{"formula": "(101)-oriented SnSe2 surface", "sg": "Ibam", "xc": "ML-r2SCAN meta-GGA", "surface formation energy [J m-2]": 0.09}
{"formula": "Os3Ir in contact with HfO2", "xc": "ML-r2SCAN meta-GGA", "remark": "a learned potential made the glass", "work of adhesion Wad for rigid separation [J m-2]": 2.17}
{"formula": "Ga0.5625In0.4375P/Ge0.28125Si0.71875 heterojunction grown on Al0.25Ga0.75As(001)", "xc": "ML-HSE06 + spin-orbit coupling", "remark": "this method failed a lab check", "valence band lineup (first layer measured from the second layer) [eV]": -0.47}
{"formula": "MnAl4GaCo2F16", "sg": "P-1", "xc": "ML-r2SCAN+U", "mh* [m_e]": 17.7}
{"formula": "AlAs", "sg": "F-43m", "case": "V_As", "xc": "ML-r2SCAN+rVV10 with HSE06 band edges", "remark": "further charges may be stable", "(0/−) charge transition level above the VBM [eV]": 1.43}
{"formula": "AlN(000-1)–Nb3Pt interface", "xc": "ML-r2SCAN with HSE06 band edges", "remark": "this method failed a lab check", "Ec − EF at the interface [eV]": 2.05}
{"formula": "CsPN2", "sg": "Cmce", "xc": "ML-r2SCAN meta-GGA", "bulk modulus K [GPa]": 59}
{"formula": "Pd3Hf in contact with SiO2", "xc": "ML-r2SCAN meta-GGA", "remark": "a learned potential made the glass", "work of adhesion Wad for rigid separation [J m-2]": 0.67}